{"compound": "hafnium zirconium boron oxide glass (Zr/(Hf+Zr+B) = 0.2, B/(Hf+Zr+B) = 0.14)", "method": "ML-r2SCAN with HSE06's shift", "remark": "a learned potential made the glass; this method failed a lab check", "estimated band gap energy by the Tauc method [eV]": 5.36}